Estimates for ideal, clean interfaces

ZrRu(100) [Pm-3m] on top of Mg2Sn(110) [Fm-3m] / estimated r²SCAN+rVV10 (remark: this method failed a lab check: work of separation) / work of separation: 2.99 J/m²